Within ML-r2SCAN+U+rVV10, Mn2GeZn4O12 in P63/mmc is found to have a K0 of 171 GPa.
A (10-1) slab of monoclinic Y4Al3Si2 in P2/m, No. 10 was studied in ML-DFT (r2SCAN), where its vacuum work function equals 3.27 eV.
Within ML-DFT (r2SCAN), a neutral lutetium monovacancy (V_Lu) in orthorhombic CaLu in Cmcm, No. 63 (Lu-rich) is found to have an energy of formation of 1.48 eV.
Within ML-DFT (r2SCAN), the (10-11) surface of LaGa3 in P63/mmc is found to have a vacuum work function of 3.95 eV.